Estimates, from a fitted model

Columns: ML-estimated tensile modulus [GPa]; ML-estimated melting point [K]; ML-estimated formation enthalpy per atom [eV/atom]; ML-estimated bulk modulus [GPa]
Ta<sub>0.6</sub>Zr<sub>0.4</sub>C = 500 3774 -0.92 290
Zr<sub>0.06</sub>S<sub>0.94</sub>Sb<sub>0.98</sub> = 43.9 936 -0.37 33
VP2Ir = 248 1651 -0.69 200
MgHfZrC = 164 1969 -0.59 110
Sc<sub>2</sub>Y<sub>2</sub>C<sub>2</sub>N = 175 2035 -1.04 120
CaTiCu12Sn2Ir = 148 1233 -0.17 120
Zr<sub>1.72</sub>Ti<sub>0.28</sub>O<sub>4</sub> = 231 2296 -3.69 170
Er<sub>0.5</sub>Sc<sub>0.5</sub> = 74 1650 -0.11 49
Pd<sub>2</sub>As<sub>6</sub>O<sub>11</sub> = 39.7 795 -1.22 28
MoS<sub>3</sub> = 57 1001 -0.64 35
FeK<sub>3</sub>F<sub>6</sub> = 43.4 1063 -2.91 38
Ti<sub>2</sub>Ta<sub>3</sub>C<sub>2</sub>N<sub>3</sub> = 454 2927 -1.23 330
CrHo<sub>2</sub>NdO<sub>7</sub> = 163 2064 -3.31 140
Pr3Al3Ag4O11 = 142 1556 -2.58 130
Sm2O2(CN2) = 78 2008 -2.32 120
Co<sub>0.22</sub>Au<sub>0.8</sub>O<sub>2</sub> = 88 882 -0.22 71
CuLu<sub>0.36</sub>Ga<sub>0.64</sub>Se<sub>2</sub> = 67 1298 -0.82 62
Ca2GdVO6 = 124 1839 -3.26 100
Zr<sub>3</sub>Si<sub>0.45</sub>Ge<sub>0.55</sub>C<sub>2</sub> = 283 2674 -1.00 160
MoAlCr<sub>2</sub> = 276 1912 -0.19 180
AgDyS<sub>2</sub> = 63 1472 -1.52 63
Y3C4S (Immm) = 157 2299 -0.87 110
ArGe<sub>3</sub>Mo<sub>5</sub> = 255 1855 -0.23 200
TiSiO<sub>4</sub> = 241 1677 -3.20 170